Estimates, from a fitted model

Columns: ML-estimated band gap [electronvolts]; ML-estimated static dielectric constant; ML-estimated Debye temperature θ_D [K]
TlSbSe0.8S1.2 | 1.32 67 151
B0.6In1.4O3 | 3.63 12.2 450
H8Au3C2I3Cl | 2.54 6.7 132
RbSnPS4 | 2.64 14.1 187
Cl9FePd3Se2Zr | 1.63 7.4 175
Dy1.8La0.2S3 [Pnma] | 2.51 18.4 292
BiGd2HO5Sr | 2.83 22.1 286
FeI1.8Br0.2 | 4.18 6.8 135
Y2Zn(TeO)2 | 1.76 16.9 250
NaTi2N3 | 1.47 36.6 549
Dy2O7W2 | 0.40 19.2 411
Cd0.17Zn0.83O | 2.80 8.8 381
Cs3Hg2Cl7 [I4/mmm] | 3.64 9.7 120
LiS2 | 2.41 9.6 381
Bi0.4Tm0.6Te1.97 | 0.18 28.0 165
Ga1.78Cu0.22Se2.95 | 1.86 10.4 242